LaPd2As2 (space group P4/nmm) by ML-r2SCAN -> K$_{0}$ 116 GPa
rhombohedral CaAgCl$_{3}$ (space group R$\bar{3}$) by ML-r2SCAN -> G 7.9 GPa
rhombohedral potassium hexafluorophosphate (KPF$_{6}$) (space group R$\bar{3}$), fluorine monovacancy (VF) by ML-r2SCAN with HSE06 band edges (remark: further charges may be stable) -> (0/-1) thermodynamic transition level above the valence band edge 7.00 eV
tetragonal Ag$_{2}$GeSiO$_{5}$ (space group P4/nmm) by ML-r2SCAN -> CBM effective mass 0.39 m0